At the ML-r²SCAN+rVV10 with HSE06 band edges level, Au(111) on orthorhombic perovskite-type LaInO3(001) shows a φBn of 2.22 eV.
According to ML-r²SCAN+rVV10 with HSE06 band edges, Co(0001) on bismite-type Bi2O3(010) has a φBn of 1.15 eV.
According to ML-r²SCAN+rVV10 with HSE06 band edges, Sc(0001) on rock salt-type NaF(110) has a φBn of 1.33 eV.
At the ML-r²SCAN+rVV10 with HSE06 band edges level, AgMg(110) on MoO3(100) (molybdite structure) shows a φBn of 0.38 eV.
According to ML-r²SCAN+rVV10 with HSE06 band edges, Os(0001) on wurtzite-type GaN(10−10) has a φBn of 1.50 eV.
According to ML-r²SCAN+rVV10 with HSE06 band edges, Cd(0001) on CuAlO2(01−12) (delafossite structure) has a φBn of 1.32 eV.
According to ML-r²SCAN+rVV10 with HSE06 band edges, Ir(001) on rock salt-type NaCl(001) has a φBn of 3.17 eV.
According to ML-r²SCAN+rVV10 with HSE06 band edges, Na(110) on Sr-terminated orthorhombic perovskite-type SrSnO3(010) has a φBn of 0.05 eV.
At the ML-r²SCAN+rVV10 with HSE06 band edges level, Rh(111) on rhombohedral perovskite-type LaAlO3(10−10) shows a φBn of 2.40 eV.
According to ML-r²SCAN+rVV10 with HSE06 band edges, Au(001) on X1 oxyorthosilicate-type La2SiO5(−101) has a φBn of 3.55 eV.
According to ML-r²SCAN+rVV10 with HSE06 band edges, Cu(111) on Hf-terminated orthorhombic perovskite-type SrHfO3(101) has a φBn of 2.67 eV.
According to ML-r²SCAN+rVV10 with HSE06 band edges, Sr(111) on NaTaO3(120) (orthorhombic perovskite structure) has a φBn of -0.27 eV.
According to ML-r²SCAN+rVV10 with HSE06 band edges, Pd(001) on LiGaO2(100) (β-NaFeO2 structure) has a φBn of 2.24 eV.
According to ML-r²SCAN+rVV10 with HSE06 band edges, Fe(110) on ZrO2(110) (polar orthorhombic hafnia structure) has a φBn of 1.83 eV.
At the ML-r²SCAN+rVV10 with HSE06 band edges level, Pt(001) on rock salt-type NaCl(001) shows a φBn of 3.37 eV.
According to ML-r²SCAN+rVV10 with HSE06 band edges, Sc(0001) on antifluorite-type Na2O(111) has a φBn of 1.26 eV.
According to ML-r²SCAN+rVV10 with HSE06 band edges, Ti(0001) on ZrO2(110) (polar orthorhombic hafnia type) has a φBn of 1.05 eV.
At the ML-r²SCAN+rVV10 with HSE06 band edges level, Sc(0001) on orthorhombic perovskite-type SrSnO3(001) shows a φBn of -0.24 eV.
At the ML-r²SCAN+rVV10 with HSE06 band edges level, Al3Sc(111) on B-type pentoxide-type Nb2O5(110) shows a φBn of 0.42 eV.
According to ML-r²SCAN+rVV10 with HSE06 band edges, Pd(111) on zircon-type YVO4(100) has a φBn of 0.81 eV.
At the ML-r²SCAN+rVV10 with HSE06 band edges level, TiN(001) on B2O3(01−11) (trigonal boria structure) shows a φBn of 1.88 eV.
According to ML-r²SCAN+rVV10 with HSE06 band edges, Ru(0001) on lithium niobate-type LiTaO3(10−10) has a φBn of 1.59 eV.
According to ML-r²SCAN+rVV10 with HSE06 band edges, Au(001) on Ti-ended CaTiO3(010) (orthorhombic perovskite structure) has a φBn of 0.86 eV.
According to ML-r²SCAN+rVV10 with HSE06 band edges, CoAl(110) on litharge-type PbO(001) has a φBn of 0.76 eV.
According to ML-r²SCAN+rVV10 with HSE06 band edges, CuPd(110) on ZnGa2O4(001) (spinel structure) has a φBn of 1.46 eV.
At the ML-r²SCAN+rVV10 with HSE06 band edges level, K(110) on Mg-terminated cubic perovskite-type KMgF3(001) shows a φBn of 1.88 eV.
At the ML-r²SCAN+rVV10 with HSE06 band edges level, NiAl(110) on YVO4(110) (zircon structure) shows a φBn of 0.31 eV.
According to ML-r²SCAN+rVV10 with HSE06 band edges, V(110) on monazite-type LaPO4(010) has a φBn of 2.82 eV.
At the ML-r²SCAN+rVV10 with HSE06 band edges level, Hf(0001) on valentinite-type Sb2O3(100) shows a φBn of 1.00 eV.
According to ML-r²SCAN+rVV10 with HSE06 band edges, Pb(111) on cubic perovskite-type KTaO3(110) has a φBn of -0.48 eV.
According to ML-r²SCAN+rVV10 with HSE06 band edges, Cu(111) on PbWO4(101) (scheelite structure) has a φBn of 1.96 eV.
At the ML-r²SCAN+rVV10 with HSE06 band edges level, Be(0001) on AlF3(10−10) (rhombohedral trifluoride structure) shows a φBn of 3.15 eV.